Estimated by a model fitted to DFT

Compound, Theory, Remark, Result
film of rhombohedral B₁₃C₂ (0001) on rhombohedral ZnTiO₃ (0001), ML-predicted r²SCAN+rVV10, this method failed a lab check: work of separation, work of separation (WoS) 2.76 J m⁻²
film of orthorhombic SrHfO₃ (001) on tetragonal Zn₃P₂ (100), ML-predicted r²SCAN+rVV10, -, work of separation (WoS) 1.19 J m⁻²
film of hexagonal Zr (101̄0) on monoclinic LaNbO₄ (110), ML-predicted r²SCAN+rVV10, this method failed a lab check: work of separation, work of separation (WoS) 1.62 J m⁻²
R-3m PtCoO2(11-20) on P-3m1 MgAl2C2(0001), ML-predicted r²SCAN+rVV10, this method failed a lab check: work of separation, work of separation (WoS) 2.57 J m⁻²
Co(0001) on CoSi(001) (FeSi structure), ML-predicted r²SCAN+rVV10, "this method has passed no lab check, and failed one on pairs that react", interfacial cleavage energy 3.99 J m⁻²
film of tetragonal TaTe₄ (110) on tetragonal In (001), ML-predicted r²SCAN+rVV10, -, work of separation (WoS) 0.59 J m⁻²
film of orthorhombic LaBO₃ (101) on cubic GaN (110), ML-predicted r²SCAN+rVV10, -, work of separation (WoS) 1.13 J m⁻²
film of trigonal SrMg₂Sb₂ (0001) on triclinic In₄Sn₃O₁₂ (001), ML-predicted r²SCAN+rVV10, -, work of separation (WoS) 2.16 J m⁻²
P6422 TaSi2(0001) on R-3m BaGeF6(11-20), ML-predicted r²SCAN+rVV10, this method failed a lab check: work of separation, work of separation (WoS) 0.75 J m⁻²
film of tetragonal WSi₂ (101) on orthorhombic MoP₂ (010), ML-predicted r²SCAN+rVV10, -, work of separation (WoS) 2.03 J m⁻²
film of tetragonal In (101) on tetragonal ThOS (001), ML-predicted r²SCAN+rVV10, this method failed a lab check: work of separation, work of separation (WoS) 0.53 J m⁻²
F-43m GaAs(100) on P4/nmm BiOBr(001), ML-predicted r²SCAN+rVV10, -, work of separation (WoS) 0.4 J m⁻²
Fm-3m Ir(110) on Pbcn W2C(101), ML-predicted r²SCAN+rVV10, -, work of separation (WoS) 5.94 J m⁻²
film of cubic AcH₂ (111) on tetragonal Cu₂S (100), ML-predicted r²SCAN+rVV10, this method failed a lab check: work of separation, work of separation (WoS) 2.01 J m⁻²
film of rhombohedral HgIn (011̄2) on cubic Pt (100), ML-predicted r²SCAN+rVV10, -, work of separation (WoS) 3.46 J m⁻²
R-3c LaCuO3(11-20) on Pnma YScO3(100), ML-predicted r²SCAN+rVV10, this method failed a lab check: work of separation, work of separation (WoS) 2.66 J m⁻²
Im-3m Ta(110) on Fddd TiSi2(111), ML-predicted r²SCAN+rVV10, -, work of separation (WoS) 3.88 J m⁻²
P63/mmc Hf(0001) on Ccce AuSn4(001), ML-predicted r²SCAN+rVV10, -, work of separation (WoS) 2.83 J m⁻²
film of orthorhombic AlInN₂ (010) [wurtzite (10-10)] on monoclinic GdTaO₄ (001), ML-predicted r²SCAN+rVV10, -, work of separation (WoS) 1.45 J m⁻²
P63/mmc Nb2GaC(0001) on P63/mmc PtSn(10-10), ML-predicted r²SCAN+rVV10, -, work of separation (WoS) 3.31 J m⁻²
film of tetragonal Mo₂N (001) on tetragonal Hf₂Si (001), ML-predicted r²SCAN+rVV10, -, work of separation (WoS) 4.45 J m⁻²
film of cubic Cr₃Si (100) on cubic AlSb (110), ML-predicted r²SCAN+rVV10, this method failed a lab check: work of separation, work of separation (WoS) 2.28 J m⁻²
film of orthorhombic CaAg (001) on rhombohedral LaCuO₃ (011̄2), ML-predicted r²SCAN+rVV10, -, work of separation (WoS) 4.21 J m⁻²
film of orthorhombic HfGe₂ (010) on orthorhombic Sb₂Se₃ (100), ML-predicted r²SCAN+rVV10, this method failed a lab check: work of separation, work of separation (WoS) 1.19 J m⁻²